The following values are all machine-learning estimates of the named functional's results, rather than calculations or measurements. Some random noise has been added.

The relaxed work of separation (cost per unit area of detaching the film, with the impurity on the more favourable face) for W(110)/ZrC(001) with fluorine at a dose of 1.4e15 cm^-2 between film and substrate (remark: not checked against measurements), according to surrogate r2SCAN, is 0.65 J/m².
The value we adopt for the surrogate HSE06 association energy (energy released on pairing) for neutral defects of the (C_Ga + Sb_O) complex in monoclinic Ga2O3 is about 1.88 eV.
Based on surrogate HSE06, the pair binding energy for neutral pair from neutral constituents (energy released on pairing) for a substitutional N dopant complexed with a substitutional Se dopant (N_Ge–Se_Ge) in diamond-cubic Ge (#227) is estimated at 2.30 eV.
What does surrogate r2SCAN give for the work of separation after relaxation of the Co(0001)/PtCoO2(01-12) junction incorporating fluorine at a dose of 4.3e14 cm^-2 (remark: not checked against measurements)? 1.64 J/m².
For the Yb/Si(110) interface with the Nb_i defect (remark: an idealized interface), we find the surrogate r2SCAN segregation energy per dopant atom to be -1.2 eV.
For TaN-terminated Ta2N(-12-11) covered first with nitrogen at 2.9 atoms per nm² and then with Cu(001) (remark: this method has passed no lab check, and failed one on pairs that react), the surrogate r2SCAN+rVV10 interfacial work of separation (both surfaces relaxed, impurity retained by the one that binds it more strongly) is 2.6 J/m².
The surrogate r2SCAN value of the interfacial work of separation (both surfaces relaxed, impurity retained by the one that binds it more strongly) for Mo(110)/W2C(111) with 6.1e14 atoms/cm² of oxygen between film and substrate (remark: not checked against measurements) is 2.5 J/m².
